C8H18N2O12Ge2Nb2 (#2)
functional: ML-r2SCAN+U+rVV10
elastic constant (C33): 38 GPa